Rough figures, taken from calculations and perturbed at random.

[approximate HSE06 + SOC] The ΔSBH for electrons for As_Si at the a-Ti0.50Si0.50/Si contact (plane 5, site 4, 4 Si neighbours, sample 14) is about -0.70 eV.
The work of adhesion Wad for rigid separation that approximate r2SCAN meta-GGA assigns to a crystalline W3Ru/a-ZrO2 stack, with 4.5 interfacial O atoms per nm² (remark: a learned potential made the glass) is about 3.52 J m⁻².
Going by approximate r2SCAN+rVV10 with HSE06 band edges, the valence band offset Ev(film) − Ev(substrate) for Pa-3 PtP2 (100) grown on Fd-3m ZnAl2O4 (100) should be about 2.8 eV.
When monolayer MoS2 stacked on monolayer GaS (remark: this method failed a lab check: barrier for holes) is treated with approximate r2SCAN+rVV10 with HSE06 band edges, the valence band offset Ev(bottom layer) − Ev(top layer) is -0.3 eV.
In the case of Zn in place of Al, Ga or In at the interface of In0.5Al0.5As on In0.5Ga0.5As(001) (1.44×10¹⁴ per cm²), the E(In site, 4th atomic layer of In0.5Ga0.5As) − E(main interface site) from approximate r2SCAN meta-GGA is 0.0 eV.
Checked the approximate r2SCAN meta-GGA ΔG_seg at grain boundaries for silver in cobalt at 900 K and got about -0.65 eV.
The entry for diffusion of interstitial sulfur in rhombohedral AlLaO3 (R-3c, q = -2) records the approximate r2SCAN meta-GGA migration barrier in all three dimensions as 1.8 eV.
With exchange and correlation described by approximate r2SCAN meta-GGA, the energy barrier for migration within the (0 0 1) plane for Cl migration by the interstitial mechanism in SnO (P4/nmm, tetragonal, charge +1) is about 0.5 eV.
Next is the interface of MgSTe (Te content 43.75%) with Hg0.1875Cd0.0625Mg0.75Se, (001) orientation, at the in-plane lattice constant of InP, where approximate HSE06 + SOC puts the conduction band offset Ec(second layer) − Ec(first layer) at -1.00 eV.
The valence band offset Ev(first layer) − Ev(second layer) obtained with approximate HSE06 + SOC for the interface of HgZnSe (Hg content 31.25%) with Zn0.75Mg0.25S0.3125Te0.6875, (001) orientation, at the in-plane lattice constant of InP is -0.21 eV.
Result for Pna21 BeSiN2 (010) grown on Pnma PbBr2 (100), approximate r2SCAN+rVV10 with HSE06 band edges level, valence band offset Ev(film) − Ev(substrate): -0.10 eV.
In the approximate r2SCAN meta-GGA description of N substituting for As or P at the In0.5Ga0.5As/InP(001) interface (1.43×10¹⁴ per cm²), the ΔE_seg (In0.5Ga0.5As bulk → interface) is -0.08 eV.
When F-43m ZnS (110) grown on P-43m Cu3VSe4 (110) is treated with approximate r2SCAN+rVV10 with HSE06 band edges, the conduction band offset Ec(film) − Ec(substrate) is 0.2 eV.
Applied to monolayer Mo0.5W0.5Se2 stacked on monolayer MoSSe (remark: this method failed a lab check: barrier for holes), approximate r2SCAN+rVV10 with HSE06 band edges gives the valence band offset Ev(bottom layer) − Ev(top layer) as 0.31 eV.
The approximate r2SCAN+rVV10 with HSE06 band edges prediction for the conduction band offset Ec(film) − Ec(substrate) of R3m GeTe (11-20) grown on R-3c LaAlO3 (11-20) is about -1.15 eV.
The approximate r2SCAN+rVV10 with HSE06 band edges number for the n-type Schottky barrier of a Cr (110)/ZnO (10−10) stack is about -0.4 eV.
